Machine-learning estimates, not calculations

Within ML-HSE06, Al substituting for Zr next to substitutional B on the Zr sublattice in monoclinic ZrO2 (remark: shallow levels aren't counted) is found to have a (+2/+1) level measured from the valence band maximum of 0.66 eV. La on Hf's site next to Sb on Hf's site in HfZrO4 (Pc) (an ordered alloy) was studied in ML-HSE06, where its binding energy (positive if they attract) (Fermi level at the host's own trapped hole's level) equals 0 eV. A La atom occupying a W site paired with Ti substituting for W in 2H-WSe2 was studied in ML-predicted HSE06, where its pair binding energy for a Fermi level at the conduction band's bottom equals -1.1 eV. A Cu atom at an interstitial site beside As substituting for Si in alpha-quartz SiO2 (P3221) was studied in ML-predicted HSE06, where its binding energy (positive if they attract) (As_Si(0) + Cu_i(+1) → As_Si–Cu_i(+1)) equals 0.97 eV. Be_int^+2 in GeO2 (P42/mnm) (rutile) was studied in ML-predicted r2SCAN, where its energy barrier for diffusion (excluding formation) equals 0.62 eV. S at an O site paired with an extra, interstitial Be atom in wurtzite ZnO was studied in ML-HSE06, where its binding energy of the neutral pair equals 0.01 eV. Within ML-predicted r2SCAN, F migration by the vacancy mechanism in W (Im-3m) (bcc, on W's site, paired with a vacancy of W) is found to have a long-range migration barrier of 1.57 eV. The nearest-neighbour pair of Te at a site normally held by O and the N-on-O substitution in monoclinic HfO2 was studied in ML-HSE06, where its binding energy associated with N_O(+3) + Te_O(+4) → N_O–Te_O(+7) equals 0.76 eV. Vanadium in an interstitial position paired with Fe incorporated on the Y sublattice in cubic Y₂O₃ was studied in ML-estimated HSE06 (remark: shallow levels aren't counted), where its donor level (+1/0) above Ev equals 3.59 eV. A complex of O at a site normally held by Si and N at a site normally held by Si at nearest-neighbour separation in Si-I was studied in ML-estimated HSE06, where its binding energy with pair and constituents neutral equals 2.67 eV. Within ML-predicted HSE06, substitutional Cl on the N site in the first coordination shell of substitutional Hf on the Al site in 2H-AlN (remark: shallow levels aren't counted) is found to have a E(+3/+2) − E_VBM of 3.34 eV. Within ML-predicted HSE06, the Sb_In-Ni_i pair in c-In2O3 (remark: shallow levels aren't counted) is found to have a +4/+3 transition level relative to the CBM (downward) of 1.17 eV.